{"formula": "Al4Fe4W", "sg": "I4/mmm", "xc": "ML-r2SCAN, quasi-harmonic to first order", "direction-averaged linear expansion coefficient αL(300 K) computed with the r2SCAN functional [ppm/K]": 9.8}
{"formula": "Al5Fe2", "sg": "P63/mmc", "case": "(0001) surface plane", "xc": "ML-r2SCAN", "work function [eV]": 3.88}